# Machine-learning estimates (not simulated directly)

## Sb3P2Ir2 [I-43m]
ML-r2SCAN results
reflectance at a wavelength of 633 nm: 42.7 %

## Ca6Se2Zn7 [C2/m]
ML-r2SCAN results
reflectance at a wavelength of 633 nm: 59.1 %

## CaPd4Zn8 [I4/mmm]
ML-r2SCAN results
reflectance at a wavelength of 633 nm: 73.9 %

## LaPd2GaGe [I4mm]
ML-r2SCAN results
reflectance at a wavelength of 633 nm: 52.0 %

## Sc27Al7Ni6Ir4 [I41/amd]
ML-r2SCAN results
reflectance at a wavelength of 633 nm: 54.0 %

## Ca2NiPd3Ge4 [P-4m2]
ML-r2SCAN results
reflectance at a wavelength of 633 nm: 68.7 %

## Tb4BCd [F-43m]
ML-r2SCAN results
reflectance at a wavelength of 633 nm: 51.2 %

## La2Rh3InAl4 [P-4m2]
ML-r2SCAN results
reflectance at a wavelength of 633 nm: 53.7 %

## NaTa7Nb2C9 [P1]
ML-r2SCAN results
reflectance at a wavelength of 633 nm: 54.5 %

## Ag3Sn4Hg3Te4Se8 [Pmmm]
ML-r2SCAN+rVV10 results
reflectance at a wavelength of 633 nm: 36.1 %

## V2Ru5Ge [Pbam]
ML-r2SCAN results
reflectance at a wavelength of 633 nm: 65.1 %

## LaTlAl2 [Cmcm]
ML-r2SCAN results
reflectance at a wavelength of 633 nm: 61.2 %

## TaGaZn [P63/mmc]
ML-r2SCAN results
reflectance at a wavelength of 633 nm: 51.2 %

## ordered Zr0.5Hf0.5 [Pm-3m]
ML-r2SCAN+rVV10 results
reflectance at a wavelength of 633 nm: 59.2 %

## Ba3ZnIn2 [Cmmm]
ML-r2SCAN results
reflectance at a wavelength of 633 nm: 61.5 %

## Y2Pt4Sn3 [Cmce]
ML-r2SCAN results
reflectance at a wavelength of 633 nm: 53.6 %